Machine-learning estimates, not calculations

With ML-predicted r2SCAN+rVV10, we obtain for the hexagonal AlB2(10-11)/cubic Ca(100) interface a separation work of 1.9 J m-2.
Calculations on I-42d CdSnAs2(100) on I-4 Cu2ZnGeTe4(001) with ML-predicted r2SCAN+rVV10 yield a separation work of 0.7 J m-2.
Calculations on the cubic LaRh2(100)/orthorhombic ZrGe2(010) interface with ML-predicted r2SCAN+rVV10 yield a separation work of 3.6 J m-2.
With ML-predicted r2SCAN+rVV10, we obtain for P63/mmc Be(0001) on P4/nmm NaMgAs(001) (remark: this method failed a lab check: work of separation) a separation work of 0.6 J m-2.